* triclinic Bi4Cd3V2O14(001) surface (P-1): ML-r2SCAN+U ionization potential (IP) 6.2 eV
* ZnMnGa4S8 (P-4), (110) surface: ML-r²SCAN ionization potential (IP) 6.1 eV
* tetragonal KBa4Bi3O(332) surface (I4/mcm): ML-r²SCAN ionization potential (IP) 2.6 eV
* triclinic La3AlO6(-111) surface (P-1): ML-r²SCAN ionization potential (IP) 5.3 eV